ML estimates for possibly hypothetical materials (not calculations):

crystal, symmetry, theory, remark, result
Cu2S(SeS3), P21/c, ML-DFT (r2SCAN), -, hole effective mass m_h* 1.2 m₀
HgCa(SCN)4, I-4, ML-DFT (r2SCAN), without LO-TO splitting, maximum zone-center phonon frequency (no LO-TO splitting) 2170 cm^-1